Task: estimate the ML-r2SCAN+rVV10 result for ScBi₂K₃Te₆ [No. 12].
Answer: mh* 0.78 m_0

Task: estimate the ML-DFT (r2SCAN) result for KNa2YN2 [I4/mmm].
Answer: electron effective mass m* 0.33 m_0

Task: estimate the ML-r2SCAN+U result for MnMg₂SrF₈ [No. 82].
Answer: electron effective mass m* 0.55 m_0

Task: estimate the ML-r2SCAN+D3 result for a-Ga₇Si₇As₂₃Se₆₃ (remark: a learned potential made the glass).
Answer: estimated band gap Eg excluding band-tail states 1.75 eV

Task: estimate the ML-r2SCAN+D4 result for the (001) surface of ZrGa9Sb7Se11 [P21/c].
Answer: IP 5.12 eV

Task: estimate the ML-DFT (r2SCAN) result for Pd₆Ba₂As₃ [No. 189].
Answer: bulk elastic modulus 87 GPa

Q: What does ML-r2SCAN+rVV10 give for the (001) strontium arsenide surface [No. 62]?
A: The IP is 2.89 eV.

Q: What does ML-DFT (r2SCAN) give for CeNb2N3 [P-3m1]?
A: The bulk elastic modulus is 249 GPa.

Task: estimate the ML-r2SCAN+rVV10 result for Ta₂C(0001) (P-3m1) on top of Mg₂SiO₄(100) (Pnma) (remark: this method failed a lab check).
Answer: work of separation per unit area 1.28 J/m²

Task: estimate the ML-hybrid DFT (HSE06) result for Si_{Ga} in Ga₆TeSe₂O₁₈ [No. 3] (remark: further charges may be stable).
Answer: trap level Et − Ev (+/0) 2.95 eV

Task: estimate the ML-HSE06+SOC result for the InₓGa₁₋ₓSb (x = 0.3125)–In₀.₃₇₅Al₀.₅Ga₀.₁₂₅As₀.₅Sb₀.₅ heterointerface, strained to GaSb (110) (remark: this method failed a lab check).
Answer: VBM of In₀.₃₁₂₅Ga₀.₆₈₇₅Sb relative to In₀.₃₇₅Al₀.₅Ga₀.₁₂₅As₀.₅Sb₀.₅ 0.61 eV

Q: What does ML-DFT (r2SCAN) give for Ru₁₆Cd₇NaO₄₈ [No. 8]?
A: The E_f is -1.11 eV atom⁻¹.

Q: What does ML-hybrid DFT (HSE06) give for the (001) Cr₃VNb₂O₁₅ surface [No. 25] (from the bulk band edges)?
A: The IP is 8.56 eV.

Task: estimate the ML-hybrid DFT (HSE06) result for ScFeSe₃ [No. 12].
Answer: estimated band gap Eg 1.18 eV

Task: estimate the ML-r2SCAN+rVV10 result for amorphous Ge69Al23Ti8 oxide (remark: a learned potential made the glass).
Answer: density 3.65 g/cm³

Q: What does ML-r2SCAN+rVV10 give for LaRu₂(100) (Fd-3m) on top of Nb₃Si₂(100) (P4/mbm) (remark: this method failed a lab check)?
A: The work of separation per unit area is 4.21 J/m².